Surrogate-model predictions

ML-predicted r2SCAN+rVV10 run on Ta-terminated Ta₂N(0001) (ε-Fe2N type)/Ru(0001) interface (remark: this method has passed no lab check, and failed one on pairs that react) finished: work of separation = 6.03 J/m²
ML-predicted r2SCAN+rVV10 run on Ni(001) on BaO-ended BaTiO3(001) (cubic perovskite structure) (remark: this method failed a lab check: a work of adhesion's change between two substrates) finished: work of separation = 0.77 J/m²
ML-predicted r2SCAN+rVV10 run on ThSe(100) [Fm3̄m]/SrHfO₃(010) [Pnma] stack (remark: this method failed a lab check: work of separation) finished: work of separation = 1.52 J/m²
ML-predicted r2SCAN+rVV10 run on Fm-3m NbN(100) on Pnnm Ti2Se(100) finished: work of separation = 2.55 J/m²
ML-predicted r2SCAN+rVV10 run on I4/mcm W2B(211) on I4/mmm WSi2(101) finished: work of separation = 4.41 J/m²
ML-predicted r2SCAN+rVV10 run on YTaO₄(010) (M′-fergusonite type)/Mg(0001) interface (remark: this method failed a lab check: a work of adhesion's change between two substrates) finished: work of separation = 0.66 J/m²
ML-predicted r2SCAN+rVV10 run on YB₂(112̄0) [P6/mmm]/Co(101̄0) [P6₃/mmc] stack finished: work of separation = 3.47 J/m²
ML-predicted r2SCAN+rVV10 run on ZrTe(101̄0) [P6̄m2]/Cd(101̄0) [P6₃/mmc] stack finished: work of separation = 0.63 J/m²